Formula; Space group; System; Method; Result
HfGa₂O₅; Pnnm, no. 58; 300 K; ML-r²SCAN; lattice thermal conductivity κ_pure of isotopically pure material 2.91 W/m-K
PuAuKS₃; Cmcm, no. 63; -; ML-r²SCAN; lattice contribution to the thermal conductivity at 300 K (directional average, single isotope per element, r2SCAN + BTE) 1.40 W/m-K
Hf₇O₁₆Te; P1, no. 1; temperature: 300; ML-r²SCAN; lattice contribution to the thermal conductivity at 300 K (directional average, single isotope per element, r2SCAN + BTE) 5.9 W/m-K
Mo₃Ni₂Na₂O₁₂; C2/c, no. 15; 300 K; ML-r2SCAN+U; lattice thermal conductivity κ_pure of isotopically pure material 1.33 W/m-K
Ta₂Sr₄O₉; P3̄c1, no. 165; -; ML-r²SCAN; lattice contribution to the thermal conductivity at 300 K (directional average, single isotope per element, r2SCAN + BTE) 2.01 W/m-K
MgS₄; Pnma, no. 62; 300 K; ML-r²SCAN; lattice thermal conductivity κ_pure of isotopically pure material 3.6 W/m-K
TiGe3O8; Cmmm; temperature: 300; ML-r²SCAN; lattice contribution to the thermal conductivity at 300 K (directional average, single isotope per element, r2SCAN + BTE) 26.2 W/m-K
thallium indium diselenide; R3̄m, no. 166; 300 K; ML-r2SCAN+rVV10; lattice thermal conductivity κ_pure of isotopically pure material 1.08 W/m-K